Rough figures, taken from calculations and perturbed at random.

Next is a V_O-V_O pair in ordered Hf0.5Zr0.5O2 (Pc, no. 7, alloy with ordered site occupancy), where approximate DFT-HSE06 puts the metastable Ec − ε(3+/2+) at 2.06 eV.
Based on approximate HSE06 (Ansatz, unrelaxed, k points: 2, spin: True, spin orbit: False), the segregation energy relative to the bulk for the Sb-for-Si substitution in layer 2 of a-Ti0.50Si0.50/Si interface sample 11 (site 4, NN: 3 Ti + 2 Si) is estimated at about -2.07 eV.
The predicted Ec − ε(3+/+) for a N_O-Si_Hf pair in hafnon (HfSiO4), using approximate DFT-HSE06, is 5.7 eV.
If approximate DFT-r2SCAN is used for Mg replacing Ge or Si at the interface between Si0.5Ge0.5 and the Si(111) substrate (0.65×10¹⁴ atoms/cm²) (remark: the alloy is an ordered stand-in), the resulting segregation energy from bulk Si is about -0.45 eV.
Modelling a F_O-N_O pair in zircon-type HfSiO4 with approximate DFT-r2SCAN, one finds that the lowest energy found at a separation of 4.9 Å relative to the nearest-neighbor pair (charge state 0) is about 0.21 eV.
Our approximate DFT-r2SCAN estimate of the dopant energy at the interface relative to that in bulk GaP for O as an interstitial at the interface of GaP on Si(001) (1.69×10¹⁴ per cm²) is -1.69 eV.
The approximate DFT-HSE06 prediction for the Ec − ε(+/0) of a V_O-V_Zn pair in wurtzite ZnO (P6_3mc, no. 186) is about 2.27 eV.
With approximate DFT-r2SCAN, the 3D migration barrier for C migration by the interstitial mechanism in Y3Al5O12 (Ia-3d, garnet, charge -2) is 1.34 eV.
For the unrelaxed work of separation W_sep of the 1L-MoTe2/PdBi2 interface, approximate r2SCAN+rVV10 yields about 0.2 J m-2.
For the 3D migration barrier of Hf_i diffusion in magnesium oxide (MgO) (Fm-3m, no. 225, rock-salt, q = +4) (remark: 1 of the search's elastic bands or relaxations gave no result, which could hide a lower path; r2SCAN's barrier changed by +1.18 eV from the smaller supercell to the larger, so it may not be converged in the cell's size; In r2SCAN another form that isn't compact lies up to 0.4 eV below the one that the barrier counts from), approximate DFT-HSE06 yields 4.34 eV.
The approximate DFT-HSE06 prediction for the ε(4+/3+) − Ev of a Hf_Al-V_N pair in w-AlN (remark: Hf_Al–v_N(+4) may not be converged; at or just beyond a band edge in HSE06) is -0.32 eV.
The approximate DFT-HSE06 number for the impurity-induced band-offset change (Ge minus Si) of lead occupying Ge or Si lattice sites at the interface of germanium on (110)-oriented silicon (1.59×10¹⁴ atoms/cm²) is about -0.01 eV.
What does approximate DFT-r2SCAN give for the activation energy for diffusion (Ea) of V_Co-mediated Ti_Co diffusion in Co (P6_3/mmc, no. 194, hcp)? 2.81 eV.
We report the approximate DFT-HSE06 pair binding energy (positive = bound) for neutral defects for a B_Si-B_Si pair in 4H-SiC as 1.20 eV.
Here the ideal work of separation for Na2O(110) [Fm-3m] covered by ThTe(110) [Pm-3m] (remark: this method failed a lab check: work of separation) is given by approximate r2SCAN+rVV10 as about 2.07 J m-2.
